{"compound": "Ge2SeS", "space_group": "Pmc21", "system": "As on Ge's site, in the growth that favours it most", "method": "ML-r²SCAN+rVV10 with HSE06 band edges", "remark": "further charges may be stable", "midgap formation energy [eV]": 1.05}